Estimated by a model fitted to DFT

* cubic LuRh2(110)/hexagonal LaGa2(0001) interface: surrogate r2SCAN+rVV10 work of separation W_sep 3.7 J m-2